Surrogate-model predictions for known or invented materials (not simulated directly)

a-Bi₀.₁₁As₀.₃₃Se₀.₄₈S₀.₀₈ by ML-HSE (remark: a learned potential made the glass) -> predicted electronic band gap ignoring tail states 2.06 eV
a-Ge₀.₁₇Si₀.₂₁Te₀.₃₂Se₀.₃ by ML-r²SCAN+D3 (remark: a learned potential made the glass) -> predicted electronic band gap ignoring tail states 1.44 eV
a-SiAlScOxNy (Si:Al:Sc = 46:30:24, O:N = 60:40) by ML-HSE (remark: a learned potential made the glass) -> predicted E_gap (incl. tail states) 4.10 eV
a-TaSiAlOxNy (Ta:Si:Al = 52:27:21, O:N = 62:38) by ML-r²SCAN (remark: a learned potential made the glass) -> predicted E_gap (incl. tail states) 2.50 eV
amorphous Al62As32Ta6 oxide by ML-HSE (remark: a learned potential made the glass) -> predicted E_gap (incl. tail states) 4.93 eV
a-Al₀.₆₁Sc₀.₃₉O₁.₅ by ML-HSE (remark: a learned potential made the glass) -> predicted E_gap (incl. tail states) 5.29 eV
amorphous Ge49As14Se37 by ML-r²SCAN+D3 (remark: a learned potential made the glass) -> predicted electronic band gap ignoring tail states 1.30 eV
amorphous Ge18As5Se53Te24 by ML-r²SCAN+D3 (remark: a learned potential made the glass) -> predicted electronic band gap ignoring tail states 1.43 eV
amorphous Ge59Te34Se7 by ML-HSE (remark: a learned potential made the glass) -> predicted electronic band gap ignoring tail states 1.31 eV
a-Si₀.₀₈Te₀.₅₅Se₀.₃₇ by ML-HSE (remark: a learned potential made the glass) -> predicted electronic band gap ignoring tail states 1.50 eV
a-YSiOxNy (Y:Si = 58:42, O:N = 60:40) by ML-HSE (remark: a learned potential made the glass) -> predicted E_gap (incl. tail states) 4.04 eV
a-Si₀.₄₇Ta₀.₃₃Sr₀.₂O₁.₉₆₅ by ML-r²SCAN (remark: a learned potential made the glass) -> predicted E_gap (incl. tail states) 3.98 eV
a-As₀.₄₉Te₀.₅₁ by ML-HSE (remark: a learned potential made the glass) -> predicted electronic band gap ignoring tail states 1.35 eV
a-Ga₀.₀₉Sb₀.₀₅Te₀.₆₉Se₀.₁₇ by ML-r²SCAN+D3 (remark: a learned potential made the glass) -> predicted electronic band gap ignoring tail states 0.93 eV
a-GeAlOxNy (Ge:Al = 57:43, O:N = 90:10) by ML-HSE (remark: a learned potential made the glass) -> predicted E_gap (incl. tail states) 4.11 eV
a-SiAlScYOxNy (Si:Al:Sc:Y = 43:23:23:11, O:N = 88:12) by ML-r²SCAN (remark: a learned potential made the glass) -> predicted E_gap (incl. tail states) 3.66 eV
amorphous Ge60Te40 by ML-HSE (remark: a learned potential made the glass) -> predicted electronic band gap ignoring tail states 1.26 eV
amorphous Ge51Si14Se35 by ML-HSE (remark: a learned potential made the glass) -> predicted electronic band gap ignoring tail states 1.68 eV
a-SiSrOxNy (Si:Sr = 56:44, O:N = 69:31) by ML-HSE (remark: a learned potential made the glass) -> predicted E_gap (incl. tail states) 3.95 eV
amorphous As72Mg28 oxide by ML-HSE (remark: a learned potential made the glass) -> predicted E_gap (incl. tail states) 4.42 eV
amorphous Ge18Si14Se68 by ML-r²SCAN+D3 (remark: a learned potential made the glass) -> predicted electronic band gap ignoring tail states 1.87 eV
a-Bi₀.₁₅Al₀.₁₅As₀.₂₃Te₀.₀₅S₀.₄₂ by ML-r²SCAN+D3 (remark: a learned potential made the glass) -> predicted electronic band gap ignoring tail states 1.67 eV
a-Si₀.₁₁As₀.₂Te₀.₃₇Se₀.₃₂ by ML-HSE (remark: a learned potential made the glass) -> predicted electronic band gap ignoring tail states 1.77 eV
a-SiSrCaOxNy (Si:Sr:Ca = 52:27:21, O:N = 64:36) by ML-HSE (remark: a learned potential made the glass) -> predicted E_gap (incl. tail states) 3.87 eV
a-Si₀.₁₁As₀.₅₄Te₀.₃₅ by ML-r²SCAN+D3 (remark: a learned potential made the glass) -> predicted electronic band gap ignoring tail states 1.19 eV
a-Si₀.₅Al₀.₂₉Mg₀.₂₁O₁.₆₄₅ by ML-r²SCAN (remark: a learned potential made the glass) -> predicted E_gap (incl. tail states) 4.38 eV
a-Ga₀.₂₂As₀.₂₂Te₀.₄₇S₀.₀₉ by ML-HSE (remark: a learned potential made the glass) -> predicted electronic band gap ignoring tail states 1.55 eV
a-Ti₀.₇Ga₀.₃O₁.₈₅ by ML-r²SCAN (remark: a learned potential made the glass) -> predicted E_gap (incl. tail states) 2.90 eV
amorphous As50Al50 oxynitride with 20% N by ML-r²SCAN (remark: a learned potential made the glass) -> predicted E_gap (incl. tail states) 2.89 eV
amorphous As58Ge10Te32 by ML-HSE (remark: a learned potential made the glass) -> predicted electronic band gap ignoring tail states 1.46 eV
a-As₀.₂₃Sb₀.₁₆Se₀.₆₁ by ML-HSE (remark: a learned potential made the glass) -> predicted electronic band gap ignoring tail states 1.99 eV
a-As₀.₂Se₀.₆₈S₀.₁₂ by ML-HSE (remark: a learned potential made the glass) -> predicted electronic band gap ignoring tail states 2.23 eV